# Learned estimates of DFT results

Within ML-r²SCAN, Tl4NiB (P4mm) is found to have a reflectance at a wavelength of 633 nm of 67.4 %.

Cu14AlY2La2 (R3m) was studied in ML-r²SCAN, where its −ε′/ε″ (633 nm) equals 0.62.